ML estimates for possibly hypothetical materials

| formula | space group | system | theory | remark | valence band maximum below the vacuum level [eV] |
|---|---|---|---|---|---|
| Tl2SrS4 | R-3m | (0001) surface | ML-r²SCAN+rVV10 | - | 6.22 |
| Pb2FCl3 | C2/m | (10-1) facet | ML-r²SCAN+rVV10 | - | 7.18 |
| CdBe3Te4 | I-42m | (110) surface | ML-r²SCAN+rVV10 | - | 5.58 |
| lithium sodium sulfide (LiNaS) | P4/nmm | (001) facet | ML-DFT (r2SCAN) | - | 3.92 |
| beryllium vanadium oxide (BeV2O6) | P-1 | (111) facet | ML-r²SCAN+U | - | 8.60 |
| CrK2AsS4 | P2/c | (100) facet | ML-r²SCAN+rVV10 | - | 4.00 |
| Na2Y2B2WO10 | P21/c | (100) surface | ML-DFT (r2SCAN) | - | 5.77 |
| rubidium yttrium plutonium sulfide (Rb3Y3PuS8) | R-3m | (11-20) facet | ML-r²SCAN+rVV10 | - | 4.53 |
| PtO2 | Cmcm | (010) surface | ML-DFT (r2SCAN) | - | 7.24 |
| CsRb2Ag3Bi2 intermetallic | R-3m | (01-15) facet | ML-DFT (r2SCAN) | - | 3.12 |
| AgH2AuC2O4 | C2 | (001) facet | ML-r²SCAN+U | - | 5.64 |
| Ni2Pa6Mg4Ba3O24 | P-1 | (010) facet | ML-r²SCAN+U | - | 5.31 |
| potassium nickel vanadium oxide (KNiVO4) | C2 | (100) facet | ML-r²SCAN+U | - | 5.06 |
| cesium lanthanum sulfide (CsLaS2) | R-3m | (10-14) facet | ML-r²SCAN+rVV10 | - | 4.55 |
| Li2SrGeO4 | I-42m | (001) surface | ML-DFT (r2SCAN) | - | 5.05 |
| Zn2GeSiAs4 | I-4 | (101) facet | ML-DFT (r2SCAN) | - | 5.03 |
| magnesium gallium selenide (MgGa2Se4) | Pnnm | (130) facet | ML-r²SCAN+rVV10 | - | 6.06 |
| scandium cobalt fluoride (ScCoF6) | Fm-3m | (111) facet | ML-DFT (r2SCAN) | - | 8.86 |
| potassium zirconium oxide (K2Zr2O5) | P21/c | (100) facet | ML-DFT (r2SCAN) | - | 4.20 |
| Ba2CaSi4Lu2O14 | I-42m | (101) surface | ML-DFT (r2SCAN) | - | 4.95 |
| strontium hafnium oxide (Sr2HfO4) | I41/acd | (112) facet | ML-DFT (r2SCAN) | - | 4.42 |
| Pb4SiS5 | P21/c | (230) facet | ML-DFT (r2SCAN) | - | 4.77 |
| sodium lithium zinc sulfide (NaLi5Zn3S6) | P31m | (10-10) facet | ML-DFT (r2SCAN) | - | 4.86 |
| In2Se2S | I41/amd | (103) facet | ML-r²SCAN+rVV10 | - | 6.04 |
| ZnCuSi2O6 | P-1 | (011) facet | ML-DFT (r2SCAN) | - | 6.83 |
| Ga2GeO5 | P-1 | (01-2) surface | ML-DFT (r2SCAN) | - | 7.72 |
| barium beryllium chloride (BaBeCl4) | Pbcn | (101) facet | ML-r²SCAN+rVV10 | - | 7.69 |
| CrMnTeO6 | P21212 | (001) facet | ML-r²SCAN+U+rVV10 | - | 7.32 |
| dysprosium gallium bismuth selenide (Dy2GaBi2Se7) | C2/c | (010) facet | ML-DFT (r2SCAN) | 4f levels left out | 5.22 |
| sodium tin bismuth antimonide (Na5SnBiSb2) | Pnma | (100) facet | ML-DFT (r2SCAN) | - | 3.07 |
| Mg4TeS3 | I-42m | (102) facet | ML-r²SCAN+rVV10 | - | 6.21 |
| K7Hg4TlTe4 | P-43m | (100) surface | ML-r²SCAN+rVV10 | - | 3.63 |